# Predictions of a model fitted to DFT

tetragonal YPO4 [I41/amd], O-site Cl (ClO), at the chemical potential limit most favorable to the defect
functional: ML-r²SCAN with HSE06 band edges
remark: further charges may be stable
formation energy E_f of the defect with charge +1 for a Fermi level at the top of the valence band: -0.9 eV

rhombohedral Co3Al3As [R-3m]
functional: ML-OFR2
spontaneous magnetization: 0.12 T

trigonal Sr3Mg2Cu2Ga4 [P-3m1]
functional: ML-r²SCAN
vib. free energy (600 K): -196 meV per atom

tetragonal Ba8La3Cr3Sb9 [P4/nmm]
functional: ML-r²SCAN+rVV10
ε″ (interband, 3 eV): 10

hexagonal CeSr2Ag6 [P6/mmm]
functional: ML-r²SCAN
minimum principal-axis bare plasma energy ħω_p,min: 3.3 eV

orthorhombic BeSnAsP [I212121]
functional: ML-r²SCAN+rVV10 and r²SCAN
Frohlich coupling strength for holes: 0.16

orthorhombic CoZn3 [Pnma]
functional: ML-r²SCAN
ε″ (interband, 0.75 eV): 41

AgBiP2O7 [P21/c]
functional: ML-r²SCAN shifted to the HSE06 gap
threshold energy for direct absorption of 10 per micrometer: 6.0 eV

Tl2AmGaI6 [P21]
functional: ML-r²SCAN+rVV10
estimated smallest direct band-gap energy Eg,dir: 0.6 eV

tetragonal Sc3Si6N11 [P4bm]
functional: ML-r²SCAN
αe: 31 Å³ per formula unit

ScSnBi2 [P4/mmm]
functional: ML-r²SCAN+rVV10
ε″ (interband, 1 eV): 41

cubic CoPt2Al [Fm-3m]
functional: ML-r²SCAN
ε″ (interband, 5 eV): 6.8